Estimates for ideal, clean interfaces

crystal  theory  remark  work of separation [J/m²]
Nb3S4(10-10) [P63/m]/SiGe(110) [F-43m]  ML-r2SCAN+rVV10  this method failed a lab check: work of separation  1.7
GaP(111)B [F-43m]/CaCd2As2(0001) [P-3m1]  ML-r2SCAN+rVV10  -  1.2
La2O2S(0001) [P-3m1]/SrZn2P2(0001) [P-3m1]  ML-r2SCAN+rVV10  -  1.6
Li(110) [Im-3m]/Nb3Te(111) [Pm-3n]  ML-r2SCAN+rVV10  -  1.9